These calculated values have been blurred a little, so none is exact

| formula | system | method | remark | binding energy of the complex for n-type limit, E_F = E_c (isolated defects minus complex) [eV] |
|---|---|---|---|---|
| baddeleyite-type HfO2 | defect pair of Nb replacing Hf and F replacing O | approximate hybrid DFT (HSE06) | some electrons of F_O–Nb_Hf(-3) may be the host's own | 0.74 |